Within ML-r2SCAN meta-GGA, a single Ti ↔ Mg site swap in cubic Mg2 O4 Ti1 (space group Fd-3m) (charge: 0) is found to have an energy to exchange two nearby atoms of 1.9 eV. Within ML-r²SCAN with HSE06's shift, amorphous Ge21Sb27Te29Se23 (remark: a learned potential made the glass; this method failed a lab check) is found to have an estimated Tauc gap of 0.7 eV. NbCo3 (space group P-6m2) was studied in ML-HSE06 hybrid DFT, where its estimated band gap equals 0.0 eV. Within ML-r2SCAN meta-GGA, Rh4CuTe5 (space group P4/mmm) is found to have a formation energy of -0.3 eV per atom. tetragonal Ag1 Ge1 K1 S3 (space group I-4) was studied in ML-r2SCAN meta-GGA, where its shear modulus equals 11 GPa. monoclinic Hf1 Se6 Sn2 (space group C2/m) was studied in ML-r²SCAN+rVV10, where its shear modulus equals 19 GPa. Within ML-HSE06+SOC, AlAs0.0625Sb0.9375/CdS0.5Te0.5 on GaSb(001) (remark: this method failed a lab check) is found to have a hole barrier from the first layer into the second of 0.7 eV. A (0 1 0) slab of orthorhombic Ca3 Ge1 Pd3 (space group Cmcm) was studied in ML-r2SCAN meta-GGA, where its surface energy equals 0.8 J/m². Within ML-HSE06 hybrid DFT, a (1 0 0) slab of monoclinic Ga1 Mo1 O6 Sr2 (space group P2_1/c) (from the bulk band edges) is found to have an ionization energy of 4.9 eV. Within ML-r2SCAN meta-GGA, orthorhombic Be26 Rh4 Sc2 Sr3 (space group Immm) is found to have a bulk modulus of 97 GPa. Within ML-r²SCAN+rVV10, monoclinic B2 Ca1 O6 Zr1 (space group P2_1) is found to have a static dielectric constant of 11. monoclinic Cl1 O5 Tb1 (space group C2/c) was studied in ML-HSE06 hybrid DFT, where its electronic permittivity equals 2.7. AlZrF7 (space group P21/c) was studied in ML-r²SCAN+rVV10, where its electron effective mass equals 10 electron masses. Within ML-r²SCAN+rVV10 with HSE06 band edges, Xe (111) covered by SrMg2Sb2 (0001) is found to have a valence offset (film less substrate) of 4.3 eV. TbNb2Fe2B14 (space group P1) was studied in ML-r2SCAN meta-GGA, where its shear modulus equals 182 GPa. Within ML-r2SCAN meta-GGA, La2Rh3Bi5 (space group Cmc21) is found to have a phonon-limited resistivity at 300 K of 177 μΩ cm. CrCl3 (0001) covered by InN (10-10) was studied in ML-r²SCAN+rVV10 with HSE06 band edges, where its valence offset (film less substrate) equals 2.4 eV. MgInGaO4 (space group Cmcm) was studied in ML-HSE06 hybrid DFT, where its electronic permittivity equals 3.5. Within ML-r²SCAN+U, La3CdIn3Co3Au2O19 (space group P21/c) is found to have an estimated band gap of 0.9 eV. A (1 0 -2) slab of monoclinic K2Cu(SO4)2·2H2O (space group P2_1/c) (from the bulk band edges) was studied in ML-r2SCAN meta-GGA, where its ionization energy equals 6.0 eV. A (0 1 0) slab of monoclinic Br5 Ce1 Y1 (space group P2_1/m) (from the bulk band edges) was studied in ML-HSE06 hybrid DFT, where its ionization energy equals 4.5 eV. the β-Ga2O3/β-(AlxGa1−x)2O3 (x = 0.75) heterojunction on a (−201) β-Al0.75Ga1.25O3 substrate was studied in an ML model of a dielectric-dependent hybrid+SOC (remark: this method failed a lab check), where its electron barrier from the first layer into the second equals 1.3 eV. A (1 1 0) slab of triclinic Ca1 Fr3 H3 O24 S6 Si1 (space group P-1) was studied in ML-r2SCAN meta-GGA, where its surface energy equals 0.2 J/m². Within ML-r2SCAN meta-GGA, Y6Mg3Al12Pt3Au10 (space group P-4m2) is found to have a formation energy of -0.8 eV per atom. Within ML-r2SCAN meta-GGA, the (100) surface of TbNiBi (space group F-43m) (remark: 4f levels left out) is found to have an ionization energy of 3.6 eV. amorphous SiO2/HfO2 with an oxide layer of 75% Dy and 25% Ho was studied in ML-r2SCAN meta-GGA (remark: a learned potential made the glass; this method failed a lab check; the HfO2 is largely crystalline), where its threshold shift equals -0.37 V. Within ML-r2SCAN meta-GGA, non-crystalline SiAlTiON (26.3 at.% Si, 9.2 at.% Al, 2.7 at.% Ti, 42.1 at.% O and 19.8 at.% N) (remark: a learned potential made the glass) is found to have a formation energy of -2.3 eV/atom. tetragonal Al1 Bi1 O6 Ru1 (space group P4_2nm) was studied in ML-r2SCAN meta-GGA, where its formation energy equals -1.6 eV per atom. Within ML-r²SCAN+rVV10, RbKAuBi (space group Pnma) is found to have an estimated band gap of 1.2 eV. Within ML-r2SCAN meta-GGA, a (0 1 0) slab of triclinic Li2 O10 U1 W2 (space group P-1) is found to have a surface energy of 0.3 J/m². monoclinic Al4 In2 Mn3 Se5 Te7 (space group C2/c) was studied in ML-HSE06 hybrid DFT, where its estimated band gap equals 2.1 eV. AgI (110) covered by CoO (100) was studied in ML-r²SCAN+rVV10 with HSE06 band edges, where its valence offset (film less substrate) equals 0.6 eV.